ML estimates for materials that may not exist (not simulated directly)

ML-r2SCAN+rVV10 run on 1L WS2 in contact with Ag (110) finished: unrelaxed interfacial cleavage energy = 0.70 J/m²
ML-r2SCAN+rVV10 run on 1L MoSSe (Se side down) in contact with Cu3Au (111) finished: unrelaxed interfacial cleavage energy = 0.75 J/m²
ML-r2SCAN+rVV10 run on 1L PdSe2 in contact with Al (110) finished: unrelaxed interfacial cleavage energy = 1.99 J/m²
ML-r2SCAN+rVV10 run on monolayer Bi2Te3 on ZrSiS finished: unrelaxed interfacial cleavage energy = 0.31 J/m²
ML-r2SCAN+rVV10 run on 1L GeS in contact with Pb (100) finished: unrelaxed interfacial cleavage energy = 0.42 J/m²
ML-r2SCAN+rVV10 run on 1L GeSe in contact with NbN (100) finished: unrelaxed interfacial cleavage energy = 1.57 J/m²
ML-r2SCAN+rVV10 run on 1L MoTe2 in contact with In (101) finished: unrelaxed interfacial cleavage energy = 0.45 J/m²
ML-r2SCAN+rVV10 run on monolayer MoSe2 on Nb(110) finished: unrelaxed interfacial cleavage energy = 1.70 J/m²
ML-r2SCAN+rVV10 run on 1L ZrS2 in contact with Re (10-10) finished: unrelaxed interfacial cleavage energy = 2.69 J/m²
ML-r2SCAN+rVV10 run on 1L arsenene in contact with Pd (111) finished: unrelaxed interfacial cleavage energy = 2.00 J/m²
ML-r2SCAN+rVV10 run on 1L ZrNCl in contact with Cu3Au (111) finished: unrelaxed interfacial cleavage energy = 0.35 J/m²
ML-r2SCAN+rVV10 run on monolayer InSe on VTe2 finished: unrelaxed interfacial cleavage energy = 0.25 J/m²